Estimates, from a fitted model

Columns: ML-estimated volume per atom [Å³ per atom]; ML-estimated Debye temperature [K]; ML-estimated formation enthalpy [eV/atom]
Li₂CdSn₀.₆Hf₀.₄S₄ 21.8 267 -1.15
NiH8Ir7BrNO 10.64 270 -0.19
Cs₂AgVCl₆ 27.6 166 -1.74
In₉Ni₁₃ 15.08 309 -0.22
Ta3Se5Cl7 24.5 169 -1.14
Si₃H₉PdSClO 14.08 230 -0.41
lithium pertechnetate (I4₁/a, tetragonal) 12.84 311 -1.70
CsNdTePdO5 17.00 270 -1.99
SnPb₂Cl₂O₆F₆ 15.46 192 -1.27
Zr4As2Br3 23.2 250 -1.43
Eu₀.₉₈Pb₀.₀₂O 17.05 341 -3.13
BiTe₈RhO₈F₁₂ 16.38 214 -1.56
La₃ScFe₆Si₃Ge₄ 17.36 385 -0.60
KFeCuAs2O8 13.54 359 -1.56
Cs₃B₂P₃H₂O₁₃ 14.54 310 -2.43
Dy₃SnO 21.7 257 -1.69
Pb2Sc3I 26.4 211 -0.86
Tl₄Si₀.₀₃Sn₀.₉₇S₄ 27.9 120 -0.44
MnSiNi2 11.65 351 -0.44
Si2GdIr3 15.94 344 -0.96
K₂LuTi₄O₁₀F 12.80 481 -3.26
AlFe₃O 10.84 509 -0.80
K₃NbHO₂F₇ 15.46 260 -2.72
TaCl2O 20.3 218 -2.05